Calculated results with some random noise added

Within approximate HSE06, N on O's site next to interstitial H in cubic Y2O3 (Ia-3) is found to have a transition level above valence band (+4/+3) of 0.7 eV.
Within approximate HSE06, a vacancy of O next to a vacancy of Zr in Hf0.5Zr0.5O2 in hafnia's polar orthorhombic form, with Hf and Zr in alternate (001) planes is found to have a -3/-4 thermodynamic level (from VBM) of 5.14 eV.
Within approximate HSE06, the Ga-on-Zr substitution with the C-on-O substitution as its nearest neighbour in monoclinic ZrO2 (P21/c) (remark: the host may rearrange around C_O–Ga_Zr(+5); C_O–Ga_Zr(+5) may not be converged) is found to have a ε(+5/+3) referenced to the valence band edge of 2.09 eV.
Within approximate HSE06, a complex of B replacing a Si atom and B on the Si site in alpha-quartz SiO2 (P3221) (remark: the host may rearrange around B_Si–B_Si(0)) is found to have a transition level above valence band (0/-1) of 3.43 eV.
B in place of one Si atom beside an Al atom occupying a Si site in β-Si3N4 was studied in approximate HSE06, where its (-1/-2) level measured from the valence band maximum equals 1.98 eV.
Al at a site normally held by Si as a nearest neighbour of the B-on-C substitution in 3C-SiC was studied in approximate HSE06, where its thermodynamic -1/-2 level above the valence band equals 1.73 eV.
Within approximate HSE06, N substituting for O next to N in place of one O atom in zircon-type HfSiO4 is found to have a transition level for +2/+1 relative to the VBM of 2.28 eV.
A Cu_Ga substitution next to O substituting for As in zinc-blende GaAs was studied in approximate HSE06, where its energy of the 0/-1 transition above the valence band top equals -0.6 eV.